Surrogate-model predictions

Formula & Symmetry & Case & Method & Remark & Transition level ε(0/−1) measured from the VBM [eV] \\
\hline
wurtzite GaN & P63mc & Ca on Ga's site next to La on Ga's site & ML-predicted hybrid DFT (HSE06) & shallow levels aren't counted & 0.74 \\